Machine-learning estimates, not calculations

ML-estimated r²SCAN+rVV10 predicts that rhombohedral Ti2O3(0001) with a hexagonal Co(10-11) overlayer has an ideal work of separation (W_sep) of 2.6 J/m2.
ML-estimated r²SCAN+rVV10 gives the interface between Pt(001) and molybdenum disilicide-structured MoSi2(101) (remark: this method has passed no lab check, and failed one on pairs that react) a separation work of 4.7 J/m2.
ML-estimated r²SCAN+rVV10 predicts that trigonal Sc2C(01-11) with a rutile-type IrO2(110) overlayer has an ideal work of separation (W_sep) of 5.6 J/m2.
ML-estimated r²SCAN+rVV10 gives full-Heusler Co2MnAl(100) with a 3C-Ag(111) overlayer an ideal work of separation (W_sep) of 2.8 J/m2.
ML-estimated r²SCAN+rVV10 predicts that P6/mmm YSi2(10-10) on I41md NbP(103) has an ideal work of separation (W_sep) of 1.8 J/m2.
ML-estimated r²SCAN+rVV10 gives monoclinic BiVO4(010) with a trigonal BaMg2P2(0001) overlayer an ideal work of separation (W_sep) of 1.2 J/m2.
ML-estimated r²SCAN+rVV10 predicts that chalcopyrite CaGeN2(110) with a monoclinic Ir4Si5(001) overlayer (remark: this method failed a lab check: work of separation) has an ideal work of separation (W_sep) of 2.6 J/m2.
ML-estimated r²SCAN+rVV10 predicts that α-CaF2(110) with an orthorhombic ScSi(010) overlayer (remark: this method failed a lab check: work of separation) has an ideal work of separation (W_sep) of 1.2 J/m2.
ML-estimated r²SCAN+rVV10 predicts that the interface between Be(0001) and FeSi-structured CoSi(001) (remark: this method has passed no lab check, and failed one on pairs that react) has a separation work of 3.1 J/m2.
ML-estimated r²SCAN+rVV10 gives orthorhombic Ag2BaSnSe4(001) with a tetragonal BaSe3(001) overlayer an ideal work of separation (W_sep) of 0.7 J/m2.
ML-estimated r²SCAN+rVV10 gives face-centered cubic Pt(100) with a hexagonal Ti(10-10) overlayer an ideal work of separation (W_sep) of 6.5 J/m2.
ML-estimated r²SCAN+rVV10 gives full-Heusler Co2FeGa(100) with an orthorhombic PtGe(001) overlayer an ideal work of separation (W_sep) of 3 J/m2.